ordered Ca3Ge4Te3.5Se3.5 in R3, no. 146
functional: ML-r2SCAN
high-frequency dielectric constant ε∞ (r2SCAN): 14

Ag3PS4 in Pmn21, neutral S vacancy, S-rich
functional: ML-r2SCAN
E_form: 1.4 eV